Output of a DFT surrogate (not calculations):

At the ML-r2SCAN+rVV10 level, amorphous Te72Sn21Fe7 oxide (remark: a learned potential made the glass) shows a formation energy E_f of -1.3 eV/atom.

At the ML-r2SCAN+rVV10 level, amorphous Na45Mg43Al12 oxide (remark: a learned potential made the glass) shows a formation energy E_f of -2.5 eV/atom.

At the ML-r2SCAN+rVV10 level, amorphous Sn39N37In24 oxide (remark: a learned potential made the glass) shows a formation energy E_f of -1.6 eV/atom.

At the ML-r2SCAN+rVV10 level, non-crystalline Sr₀.₅₉Hf₀.₄₁O₁.₄₁ (remark: a learned potential made the glass) shows a formation energy E_f of -3.4 eV/atom.

At the ML-r2SCAN+rVV10 level, non-crystalline As₃₆Ge₃₄Se₃₀ (remark: a learned potential made the glass) shows a formation energy E_f of 0.0 eV/atom.

At the ML-r2SCAN+rVV10 level, non-crystalline Ag₃As₁₀Ge₅₁S₃₆ (remark: a learned potential made the glass) shows a formation energy E_f of -0.1 eV/atom.

According to ML-r2SCAN+rVV10, non-crystalline Si₀.₇₆Te₀.₁₅Ta₀.₀₉O₂.₀₄₅ (remark: a learned potential made the glass) has a formation energy E_f of -2.7 eV/atom.

According to ML-r2SCAN+rVV10, amorphous Ga51Mo49 oxide (remark: a learned potential made the glass) has a formation energy E_f of -2.2 eV/atom.

At the ML-r2SCAN+rVV10 level, amorphous Nb₁₇.₄Ta₉.₃Na₄.₃O₆₈.₉ (remark: a learned potential made the glass) shows a formation energy E_f of -2.9 eV/atom.

According to ML-r2SCAN+rVV10, amorphous Si67Sr33 oxynitride with 83% N (remark: a learned potential made the glass) has a formation energy E_f of -1.6 eV/atom.

At the ML-r2SCAN meta-GGA level, a-Al₆₁Pb₁₀Zr₂₉ (remark: a learned potential made the glass) shows a formation energy E_f of -0.2 eV/atom.

According to ML-r2SCAN+rVV10, non-crystalline Si₀.₈₂N₀.₀₉C₀.₀₉ (2.364 g/cc) (remark: a learned potential made the glass) has a formation energy E_f of 0.1 eV/atom.

At the ML-r2SCAN+rVV10 level, non-crystalline AlTiBaOxNy (Al:Ti:Ba = 71:17:12, O:N = 69:31) (remark: a learned potential made the glass) shows a formation energy E_f of -2.6 eV/atom.

At the ML-r2SCAN meta-GGA level, a-Nb₁₄Ni₂₃Ti₆₃ (remark: a learned potential made the glass) shows a formation energy E_f of -0.1 eV/atom.

According to ML-r2SCAN+rVV10, non-crystalline Si₀.₅₂Zr₀.₂₅P₀.₂₃O₂.₁₁₅ (remark: a learned potential made the glass) has a formation energy E_f of -3.0 eV/atom.

According to ML-r2SCAN+rVV10, a-Si₁₉Ta₈₁ (remark: a learned potential made the glass) has a formation energy E_f of -0.1 eV/atom.

At the ML-r2SCAN+rVV10 level, non-crystalline Ta₀.₅₃Nb₀.₃₆Zn₀.₁₁O₂.₃₃₅ (remark: a learned potential made the glass) shows a formation energy E_f of -2.9 eV/atom.

According to ML-r2SCAN+rVV10, non-crystalline In₀.₈₄Hf₀.₁₆O₁.₅₈ (remark: a learned potential made the glass) has a formation energy E_f of -2.1 eV/atom.

According to ML-r2SCAN+rVV10, amorphous Al97Co3 at 2.399 g/cm³ (remark: a learned potential made the glass) has a formation energy E_f of 0.2 eV/atom.

At the ML-r2SCAN+rVV10 level, amorphous Ta53Si33As14 oxide (remark: a learned potential made the glass) shows a formation energy E_f of -2.8 eV/atom.

According to ML-r2SCAN+rVV10, amorphous Cu62Ta22Si16 oxide (remark: a learned potential made the glass) has a formation energy E_f of -2.1 eV/atom.

At the ML-r2SCAN+rVV10 level, non-crystalline Hf₁₅Sb₄₃Se₄₂ (remark: a learned potential made the glass) shows a formation energy E_f of -0.5 eV/atom.

At the ML-r2SCAN+rVV10 level, amorphous B15Sb61S24 (remark: a learned potential made the glass) shows a formation energy E_f of -0.1 eV/atom.

According to ML-r2SCAN+rVV10, non-crystalline Si–C–N–H (28 at.% Si, 12 at.% C, 30 at.% N and 30 at.% H, 2.475 g/cc) (remark: a learned potential made the glass) has a formation energy E_f of -0.6 eV/atom.